Estimated by a model fitted to DFT

ML-HSE06 gives O on Ga's site next to a vacancy of Ga in monoclinic Ga2O3 a pair binding energy (O_Ga(+1) + v_Ga(0) → O_Ga–v_Ga(+1)) of 1.52 eV. estimated HSE06 predicts that vacancy-mediated S_O (V_O partner) in the +2 charge state in wurtzite BeO has a long-range migration barrier of 2.9 eV.